{"compound": "orthorhombic Sc4Cu4Si3Ag", "space_group": "Pmm2", "method": "ML-r²SCAN", "B0 [GPa]": 114}
{"compound": "monolayer GaS on Ru(10-11)", "method": "ML-r²SCAN+rVV10 with HSE06 band edges", "remark": "this method failed a lab check", "n-type SBH [eV]": 0.87}
{"compound": "monoclinic Ni4OF11", "space_group": "C2", "method": "ML-r²SCAN+U", "CBM effective mass [m_e]": 8.2}
{"compound": "bcc Mo (110)/cubic MgS (100) interface", "method": "ML-r²SCAN+rVV10", "remark": "this method failed a lab check", "W_sep [J/m^2]": 1.44}
{"compound": "Bi-Mg-O glass (cation ratio Bi:Mg = 61:39)", "method": "ML-r²SCAN+rVV10", "remark": "a learned potential made the glass", "Young modulus [GPa]": 58}
{"compound": "monoclinic Cs2USe3", "space_group": "C2/m", "method": "ML-r²SCAN", "electronic part of the relative permittivity at the r²SCAN level": 5.05}
{"compound": "rhombohedral Cs3SeF", "space_group": "R3", "method": "ML-r²SCAN", "formation energy per atom [eV per atom]": -1.87}
{"compound": "orthorhombic Au2O3 (100)/hexagonal WSe2 (0001) interface", "method": "ML-r²SCAN+rVV10", "remark": "this method failed a lab check", "W_sep [J/m^2]": 0.53}